Machine-learning estimates, not calculations

| Compound | Space group | Case | Method | Remark | Result |
|---|---|---|---|---|---|
| bixbyite In2O3 | Ia-3 | Y on In's site next to interstitial Co | ML-predicted hybrid DFT (HSE06) | - | binding energy of the complex (positive if bound) for neutral pair from neutral constituents 0.07 eV |
| monoclinic HfO2 | - | C_{O}–Re_{Hf} pair | ML-estimated hybrid DFT (HSE06) | - | binding energy of the complex (positive if bound) for C_{O}[4+] + Re_{Hf}[+] ⇌ (C_{O}–Re_{Hf})[5+] -0.19 eV |
| wurtzite GaN | P6_3mc | interstitial B diffusion, q=-1 | ML-predicted DFT (r2SCAN) | - | migration barrier 1.77 eV |
| diamond-cubic Si | Fd-3m | interstitial Ga diffusion, q=0 | estimated DFT (r2SCAN) | - | migration barrier 1.08 eV |
| α-quartz SiO2 | - | Cu_{Si}–H_{i} pair | ML-estimated hybrid DFT (HSE06) | - | binding energy of the complex (positive if bound) for neutral pair from neutral constituents 6.35 eV |
| corundum (Al2O3) | - | Br_{O}–Re_{Al} pair | ML-hybrid DFT (HSE06) | - | binding energy of the complex (positive if bound) for Br_{O}[+] + Re_{Al}[4+] ⇌ (Br_{O}–Re_{Al})[5+] -1.47 eV |
| β-Ga2O3 | C2/m | F on O's site next to interstitial Ni | surrogate hybrid DFT (HSE06) | - | binding energy of the complex (positive if bound) for F_{O}[+] + Ni_{i}[0] ⇌ (F_{O}–Ni_{i})[+] 0.21 eV |
| wurtzite AlN | - | Mn_{Al}–Cr_{i} pair | ML-estimated hybrid DFT (HSE06) | - | binding energy of the complex (positive if bound) for Mn_{Al}[−] + Cr_{i}[+] ⇌ (Mn_{Al}–Cr_{i})[0] 1.48 eV |
| 2H-MoS2 | P63/mmc | interstitial Fe next to interstitial H | estimated hybrid DFT (HSE06) | - | binding energy of the complex (positive if bound) for neutral pair from neutral constituents 1.32 eV |
| m-ZrO2 | - | Te_{O}–O_{i} pair | ML-predicted hybrid DFT (HSE06) | shallow levels aren't counted | E(2+/0) - E_VBM 2.2 eV |
| rutile GeO2 | P4_2/mnm | interstitial Fe diffusion, q=0 | ML-predicted DFT (r2SCAN) | - | migration barrier 0.38 eV |
| periclase (MgO) | - | Fe_{Mg}–Cu_{i} pair | ML-hybrid DFT (HSE06) | - | binding energy of the complex (positive if bound) for neutral pair from neutral constituents 1.28 eV |
| 3C-SiC | - | In_{Si}–Li_{i} pair | estimated hybrid DFT (HSE06) | - | binding energy of the complex (positive if bound) for neutral pair from neutral constituents 2.63 eV |
| ZB InP | - | Mo_{In}–V_{In} pair | surrogate hybrid DFT (HSE06) | - | binding energy of the complex (positive if bound) for neutral pair from neutral constituents 2.09 eV |